Estimated by a model fitted to DFT

Crystal, Symmetry, System, Method, Remark, Result
α-quartz SiO2, -, diffusing H interstitials in the -1 charge state, ML-predicted HSE06, -, diffusion barrier 0.72 eV
monoclinic Ga2O3, -, Cd replacing a Ga atom next to Zn substituting for Ga, ML-estimated HSE06, shallow levels aren't counted, thermodynamic charge transition level (-1/-2) from the valence band 1.59 eV
quartz-type GeO2, -, Hf on Ge's site next to Ti on Ge's site, ML-predicted HSE06, shallow levels aren't counted, transition level for +1/0 relative to the VBM 0.59 eV
4H-SiC, P63mc, complex of Te replacing a C atom and a H_i interstitial, ML-HSE06, -, binding energy (positive if they attract) (Te_C(+2) + H_i(-1) → Te_C–H_i(+1)) 1.66 eV
"Hf0.5Zr0.5O2 in hafnia's polar orthorhombic form, with Hf and Zr in alternate (001) planes", -, nearest-neighbor pair of the hafnium vacancy and aluminum on the zirconium site, surrogate HSE06, shallow levels aren't counted, 0/-1 thermodynamic level (from VBM) 1.21 eV
SnO, P4/nmm, "Si hopping via vacancies, tetragonal, on O's site, paired with a vacancy of O, charge 0", ML-predicted r2SCAN, -, migration energy 1.78 eV
ZrO2, P21/c, "mobile interstitial Ti, q = +1, monoclinic", estimated r2SCAN, -, migration barrier 2.73 eV
monoclinic HfO2, P21/c, N substituting for O and Lu occupying one Hf site side by side, ML-predicted HSE06, shallow levels aren't counted, +2/+1 level relative to the VBM 1.53 eV
cubic Sc2O3, Ia-3, molybdenum replacing a scandium atom paired with substitutional zirconium on the scandium sublattice, surrogate HSE06, shallow levels aren't counted, +1/0 level relative to the VBM 4.7 eV
zinc-blende CdTe, F-43m, S_Te-Si_Cd pair, surrogate HSE06, -, equilibrium binding energy at the conduction band's bottom 0.35 eV
β-Si3N4, -, vacant N site beside Sc in place of one Si atom, ML-HSE06, shallow levels aren't counted, 0/-1 ionization level above the VBM 3.3 eV
silicon (Si), -, vanadium interstitial complexed with the O interstitial, ML-HSE06, shallow levels aren't counted, transition level below conduction band (+1/0) 0.04 eV